- Ni2RhS4 (space group Imma): ML-r²SCAN real permittivity ε′ at 633 nm 2.2